# A fitted model's guesses for materials that may not exist (not simulated directly)

RhCoTiMg (F-43m); ML-r2SCAN meta-GGA; shear modulus 74 GPa
amorphous Al49Mg31Si20 oxide; ML-r²SCAN with HSE06's shift (remark: a learned potential made the glass; this method failed a lab check); predicted Tauc gap 5.46 eV
Na2LiGaAs2 (Cmce), Na vacancy, in the growth that favours it most; ML-r²SCAN with HSE06 band edges (remark: further charges may be stable); formation energy with Fermi level in mid gap 0.11 eV
AgCu₄Dy (F-43m); ML-r2SCAN meta-GGA; plasma energy in r2SCAN 3.66 eV
BiGaNi₂Hf₂ (I-42d), gallium antisite on the nickel site, under the most favorable growth conditions for the defect; ML-r²SCAN with HSE06 band edges (remark: further charges may be stable); formation energy with Fermi level in mid gap 1.83 eV
amorphous La37Sr31Y17Zr15 oxynitride with 29% N; ML-r²SCAN+rVV10 (remark: a learned potential made the glass); density 5.30 g/cm³
1L MoS₂ on an IrTe₂ electrode; ML-r²SCAN+rVV10; unrelaxed work of separation 0.30 J/m²
BeGeP2 (I-42d), Ru on Be's site, in the growth that favours it most; ML-r²SCAN with HSE06 band edges (remark: further charges may be stable); formation energy with Fermi level in mid gap 2.38 eV
P63cm GdInO3(10-10) on P-4m2 InGaAs2(100) [zincblende (110)], fit 2; ML-r²SCAN+rVV10 with HSE06 band edges (remark: 4f levels left out); valence offset (film less substrate) -2.44 eV
RbGe₃As₃ (Pnma), sulfur atom occupying an arsenic lattice site; ML-r²SCAN+rVV10 with HSE06 band edges (remark: further charges may be stable); transition level above valence band (0/-1) 1.02 eV
Pr₂(HPO₃)₃·H₂O (P2₁/c), vanadium atom occupying a praseodymium lattice site; ML-DD-RSH-CAM (remark: further charges may be stable; 4f levels left out); transition level above valence band (+1/0) 2.22 eV
InNd₄K₃Te₈ (R-3m); ML-r²SCAN and r²SCAN+rVV10; electronic permittivity 7.22
Sr2SbN3 (Cmc21); ML-HSE06 hybrid DFT; static dielectric constant 12.8
PdNiP₂O₇ (Imma); ML-r2SCAN meta-GGA; predicted band gap 0.73 eV
Sn₂Te₆PtO₁₅ (P2₁/c); ML-r²SCAN+rVV10; bulk modulus 41.7 GPa
C₁₀F₈ClMnN₃O₂ (P-1), (1-11)-oriented surface, from the bulk band edges; ML-r²SCAN+rVV10; ionization energy 5.73 eV
In0.0625Al0.4375Ga0.5P/Al0.875Ga0.125As on GaAs(001); ML-HSE06 with spin–orbit coupling (remark: this method failed a lab check); electron barrier from the first layer into the second 0.22 eV
Si3N4 (P31c), P on N's site; ML-DD-RSH-CAM (remark: further charges may be stable); transition level above valence band (+1/0) 1.57 eV
PuLa₂Rb₂Se₆ (C2/m); ML-HSE06 hybrid DFT; predicted band gap 1.63 eV
CdCu₂SiSe₂S₂ (C2), aluminum atom occupying a cadmium lattice site, under the most favorable growth conditions for the defect; ML-r²SCAN with HSE06 band edges (remark: further charges may be stable); formation energy with Fermi level in mid gap 0.85 eV
amorphous Hf84Zr13Y3 oxynitride with 24% N; ML-r2SCAN meta-GGA (remark: a learned potential made the glass); static dielectric constant 22.9
Al₆Rh₄Y₅ (Immm); ML-r2SCAN meta-GGA; plasma frequency 2.78 eV
a-Ag₇₂Ga₁₂Se₁₆; ML-r²SCAN+rVV10 (remark: a learned potential made the glass); Young's modulus 50.6 GPa
Am₂LiFrO₄ (Cmcm); ML-HSE06 hybrid DFT; predicted band gap 1.79 eV
UPbBa₂O₆ (P-1); ML-r2SCAN meta-GGA; hole mass 1.21 m_e
NbThO₃ (R-3); ML-r²SCANh; static dielectric constant 17.0
O-terminated diamond(110) contacted by TaB₂; ML-r2SCAN meta-GGA; interface energy -2.10 J/m²
α-MgSO₄, aluminum atom occupying a magnesium lattice site; ML-r²SCAN with HSE06 band edges (remark: further charges may be stable); transition level above valence band (+1/0) 5.17 eV
TiMg₂O₄ (Pbca), (010)-oriented surface; ML-r2SCAN meta-GGA; ionization energy 6.47 eV
amorphous Bi38As14Se48; ML-r²SCAN with HSE06's shift (remark: a learned potential made the glass; this method failed a lab check); predicted Tauc gap 1.17 eV
PdRh₂Hf (P4/mmm), (100)-oriented surface; ML-RPBE; adsorption energy of H by RPBE -0.62 eV
RbAu(110)/HfS₂(0001) interface; ML-r²SCAN+rVV10 with HSE06 band edges; valence offset (film less substrate) 2.04 eV